## β-AlGaO3/β-Al0.25In0.5Ga1.25O3 heterostructure, strained to β-Al0.25Ga1.75O3 (001)
an ML model of a dielectric-dependent hybrid with spin–orbit coupling results
remark: this method failed a lab check
ΔE_c (β-Al0.25In0.5Ga1.25O3 relative to β-AlGaO3): -1.15 eV

## Mn6H12Cl4Hg2N4 [No. 70]
ML-r²SCAN+rVV10 results
formation enthalpy: -0.58 eV per atom

## Sc5Se62S33 glass
ML-r2SCAN results
remark: a learned potential made the glass
total dielectric constant (electronic + ionic): 7.26

## amorphous Si40C39N17H4 at 2.497 g/cm³
ML-r²SCAN+rVV10 results
remark: a learned potential made the glass
elastic modulus (E): 212 GPa

## Fe-Al-Zr compound Fe3AlZr2 [No. 123], (113) surface
ML-r2SCAN results
surface formation energy: 2.00 J m⁻²

## amorphous Nb96Si4 oxide
ML-r²SCAN+rVV10 results
remark: a learned potential made the glass
elastic modulus (E): 63 GPa

## ZrSnS3 [Pnma], (001) surface
ML-r2SCAN results
ionization potential: 5.75 eV

## Sr-In-Bi compound SrInBi2 [No. 166]
ML-r²SCAN+rVV10 results
formation enthalpy: -0.45 eV per atom